Surrogate-model predictions

crystal  theory  remark  interfacial work of separation [J m⁻²]
SrMg(110)/TiN(100)  surrogate r2SCAN+rVV10  -  1.2
Pt2B(0001)/NiO(100)  surrogate r2SCAN+rVV10  this method failed a lab check: work of separation  1.5
Mo3Ge(110)/NiAl(110)  surrogate r2SCAN+rVV10  -  4.3
CoGa(110)/hexagonal GaN(11-20)  surrogate r2SCAN+rVV10  this method failed a lab check: work of separation  1.5
Ta5Si3(101)/ZnPtF6(01-12)  surrogate r2SCAN+rVV10  this method failed a lab check: work of separation  4.3
C2/c BiO2(001) on P-3m1 Pr2O3(0001)  surrogate r2SCAN+rVV10  -  2.3
NdGa2(10-12)/VIr3(100)  surrogate r2SCAN+rVV10  -  4
Sc4C3(110)/Cs2SnCl6(110)  surrogate r2SCAN+rVV10  -  1.6
R-3m SnSb2Te4(0001) on P63mc CdSe(0001)B  surrogate r2SCAN+rVV10  -  0.4
Nb5N6(0001)/NiTiO3(0001)  surrogate r2SCAN+rVV10  this method failed a lab check: work of separation  4.1
tetragonal YSi2(103)/GeSb2Te4(0001)  surrogate r2SCAN+rVV10  this method failed a lab check: work of separation  0.5
LiZn(100)/NbRuSb(100)  surrogate r2SCAN+rVV10  this method failed a lab check: work of separation  2.1
Cu2SnTe3(010)/Ti2AlN(10-10)  surrogate r2SCAN+rVV10  -  1.3
ZrGe(110)/AlP(110)  surrogate r2SCAN+rVV10  this method failed a lab check: work of separation  1.5
Zr5Si3(0001)/LaH2(111)  surrogate r2SCAN+rVV10  -  1.9
P63/mcm Y5Si3(10-10) on P4/nmm NaMgAs(101)  surrogate r2SCAN+rVV10  this method failed a lab check: work of separation  1.5
Pt2Si(100)/AgCoO2(10-10)  surrogate r2SCAN+rVV10  this method failed a lab check: work of separation  2
CuGaS2(110)/ScPtSb(110)  surrogate r2SCAN+rVV10  -  1.3
ThN(100)/WO3(001)  surrogate r2SCAN+rVV10  this method failed a lab check: work of separation  2.6
Nb5Se4(100)/RbBr(100)  surrogate r2SCAN+rVV10  this method failed a lab check: work of separation  0.1
HfB12(110)/TmTl(110)  surrogate r2SCAN+rVV10  -  3.4
ZrAl3(101)/PbI2(0001) [4H polytype]  surrogate r2SCAN+rVV10  this method failed a lab check: work of separation  0.6
P-62m TaN(10-10) on Fm-3m LaP(100)  surrogate r2SCAN+rVV10  this method failed a lab check: work of separation  2.3
Mg2SiO4(100)/AgCu2PS4(110)  surrogate r2SCAN+rVV10  -  0.5